Estimates for ideal, clean interfaces

| crystal | theory | remark | result |
|---|---|---|---|
| LaPd3(100) grown on LaSb(100) | ML-r2SCAN+rVV10 | - | work of interfacial separation 2.27 J m-2 |
| HoTl(100) grown on ErMg(111) | ML-r2SCAN+rVV10 | - | work of interfacial separation 2.41 J m-2 |
| BaSnF6(11-20) grown on Bi2Sn2O7(110) | ML-r2SCAN+rVV10 | - | work of interfacial separation 0.38 J m-2 |
| GeSe(001) grown on NaTmS2(10-14) | ML-r2SCAN+rVV10 | - | work of interfacial separation 0.33 J m-2 |
| NiS(11-20) grown on PrOI(001) | ML-r2SCAN+rVV10 | this method failed a lab check: work of separation | work of interfacial separation 0.3 J m-2 |
| Y3Ge5(010) grown on Pd2Ge(10-10) | ML-r2SCAN+rVV10 | - | work of interfacial separation 2.48 J m-2 |
| Mg(10-10) grown on NaHoS2(10-14) | ML-r2SCAN+rVV10 | this method failed a lab check: work of separation | work of interfacial separation 0.7 J m-2 |
| PtCoO2(0001) grown on Ta2N(11-2-1) | ML-r2SCAN+rVV10 | - | work of interfacial separation 6.63 J m-2 |
| VRh3(100) grown on KI(100) | ML-r2SCAN+rVV10 | this method failed a lab check: work of separation | work of interfacial separation 0.74 J m-2 |
| Pmmn CuTe(001) on R-3c InBO3(10-14) | ML-r2SCAN+rVV10 | this method failed a lab check: work of separation | work of interfacial separation 0.38 J m-2 |
| Cr(100) grown on CaZn2As2(0001) | ML-r2SCAN+rVV10 | this method failed a lab check: work of separation | work of interfacial separation 2.06 J m-2 |
| BaGeO3(001) grown on PdF4(010) | ML-r2SCAN+rVV10 | - | work of interfacial separation 1.38 J m-2 |
| Fe2B(101) grown on ScTe(10-10) | ML-r2SCAN+rVV10 | - | work of interfacial separation 1.36 J m-2 |
| Ca(001) on a LaInO3(100) substrate | ML-r2SCAN+rVV10 | this method failed a lab check: a work of adhesion's change between two substrates | work of separation (WoS) 2.14 J m-2 |
| Ta2N(10-10) grown on TaSi2(10-11) | ML-r2SCAN+rVV10 | - | work of interfacial separation 3.79 J m-2 |
| LaTaO4(001) grown on GaAs(110) | ML-r2SCAN+rVV10 | - | work of interfacial separation 0.78 J m-2 |
| P213 CoSi(110) on P6/mmm AlB2(10-11) | ML-r2SCAN+rVV10 | - | work of interfacial separation 2.39 J m-2 |
| Fm-3m MgS(100) on P4/nmm LaSF(001) | ML-r2SCAN+rVV10 | - | work of interfacial separation 0.35 J m-2 |
| MgAl2O4(100) grown on monoclinic Al2O3(100) | ML-r2SCAN+rVV10 | - | work of interfacial separation 1.35 J m-2 |
| Pnma IrSi(010) on P63/mmc Cr2AlC(0001) | ML-r2SCAN+rVV10 | - | work of interfacial separation 4.48 J m-2 |
| hexagonal CdS(11-20) grown on Ag2BaSnS4(001) | ML-r2SCAN+rVV10 | - | work of interfacial separation 0.7 J m-2 |
| cubic ZrO2(110) grown on AlAs(110) | ML-r2SCAN+rVV10 | - | work of interfacial separation 1.29 J m-2 |
| P6/mmm YGa2(11-20) on Fm-3m HoTe(100) | ML-r2SCAN+rVV10 | - | work of interfacial separation 1.39 J m-2 |
| NbB2(10-11) grown on CoGe2(201) | ML-r2SCAN+rVV10 | - | work of interfacial separation 2.69 J m-2 |